Surrogate-model predictions

* polar orthorhombic HfO2, nearest-neighbour configuration of Y occupying one Hf site and substitutional Ba on the Hf site: estimated HSE06 binding energy of the +1 complex 0.3 eV